Surrogate-model predictions for known or invented materials (not simulated directly):

With ML-DFT (r2SCAN), we obtain for Ti8In2Te2CO2 in R3m a formation energy of -1.13 eV/atom.